Approximate values from a learned model for materials that may not exist (not simulated directly).

1. K3Rb7MnTe6 (Cm): ML-r²SCAN+rVV10 bulk over shear modulus 2.16